Approximate values: calculated results with some random noise added.

If you need the interfacial segregation energy relative to bulk Si0.75Ge0.25 for In in place of Ge or Si at the interface of Si0.75Ge0.25 on Si(110) (0.6×10¹⁴ per cm²) (remark: the alloy is an ordered stand-in), approximate r2SCAN meta-GGA gives about 0.02 eV.
Based on approximate r2SCAN meta-GGA, the interfacial segregation energy relative to bulk GaN for a substitutional B impurity (Al or Ga site) at the AlN/GaN(0001) interface (2.85·10¹⁴ at./cm²) is estimated at -0.04 eV.
Using approximate HSE06 hybrid DFT, we find that the interfacial segregation energy (Si bulk reference) for an interfacial As_Ge or As_Si defect in the Si0.5Ge0.5/Si(001) heterostructure (1.69·10¹⁴ at./cm²) (remark: the alloy is an ordered stand-in) is about 0.0 eV.
The approximate r2SCAN meta-GGA result for the interfacial segregation energy (Si bulk reference) of an interfacial Ga_Ge or Ga_Si defect in the Si0.5Ge0.5/Si(110) heterostructure (1.19·10¹⁴ at./cm²) (remark: the alloy is an ordered stand-in) is -0.27 eV.
